Estimated by a model fitted to DFT

1. cuprite (Cu2O), C_i–H_i center: ML-estimated HSE06 pair binding energy (positive if bound) for E_F at the VBM 0.79 eV
2. Si, N_Si–Fe_i center: ML-HSE06 pair binding energy (positive if bound) for (N_Si–Fe_i) (q = -1) from N_Si (q = -1) + Fe_i (q = 0) 1.14 eV
3. YOF in R-3m, S migration by the interstitial mechanism, rhombohedral, charge -2: ML-estimated r2SCAN migration barrier 1.57 eV
4. zinc blende SiGe in F-43m, B_Si–K_i center, ordered alloy: ML-HSE06 pair binding energy (positive if bound) for E_F at midgap 0.36 eV
5. TaN in P-6m2, migration of the Re_N–V_N pair, WC-type: ML-r2SCAN migration barrier 4.89 eV
6. monoclinic HfO2 in P21/c, As on O's site next to a vacancy of O: ML-predicted HSE06 (remark: shallow levels aren't counted) (−2/−3) defect level above the top of the valence band 5.59 eV
7. beta-Ga2O3, P_Ga–C_i center: estimated HSE06 (remark: shallow levels aren't counted) (+4/+3) defect level above the top of the valence band 1.89 eV
8. low quartz (SiO2), Cr_i–O_i center: ML-predicted HSE06 (remark: shallow levels aren't counted) (−1/−2) defect level above the top of the valence band 7.42 eV